Machine-learning estimates, not calculations

beta-Si3N4 [P63/m], Ca on Si's site next to Ca on Si's site / ML-estimated HSE06 (remark: shallow levels aren't counted) / E_CBM - E(0/-1): 4.04 eV
α-Al2O3 [R-3c], Ni on Al's site next to interstitial K / surrogate HSE06 (remark: shallow levels aren't counted) / E_CBM - E(+2/+1): 7.5 eV
monoclinic HfO2 [P21/c], C on Hf's site next to interstitial vanadium (V, which isn't a vacancy) / ML-estimated HSE06 (remark: shallow levels aren't counted) / E_CBM - E(+2/+1): 2.81 eV
ordered Hf₀.₅Zr₀.₅O₂ [Pc, No. 7], yttrium-zirconium pair (Y_Zr–Zr_O), chemically ordered alloy / ML-estimated HSE06 (remark: shallow levels aren't counted) / E_CBM - E(+1/0): 1.77 eV
tetragonal germanium(IV) oxide, chlorine-vacancy pair (Cl_O–V_O) / ML-predicted HSE06 (remark: shallow levels aren't counted) / E_CBM - E(+3/+1): 1.55 eV
wurtzite aluminium nitride, scandium-nickel pair (Sc_Al–Niᵢ) / surrogate HSE06 (remark: shallow levels aren't counted) / E_CBM - E(+1/0): 3.06 eV
wurtzite beryllium monoxide [P6₃mc, No. 186], carbon-chromium pair (C_Be–Crᵢ) / surrogate HSE06 (remark: shallow levels aren't counted) / E_CBM - E(+2/+1): 5.25 eV
β-Ga2O3 [C2/m], Cu on Ga's site next to F on O's site / ML-estimated HSE06 (remark: shallow levels aren't counted) / E_CBM - E(+1/0): 2.99 eV